| formula | theory | remark | work per unit area to separate the interface into two free surfaces [J/m2] |
|---|---|---|---|
| MnPt(001)/Bi2Se3(0001) stack | ML-r2SCAN+rVV10 | this method failed a lab check | 1.57 |
| MgF2(110)/InGaSb2(112) [zincblende (110)] stack | ML-r2SCAN+rVV10 | this method failed a lab check | 0.36 |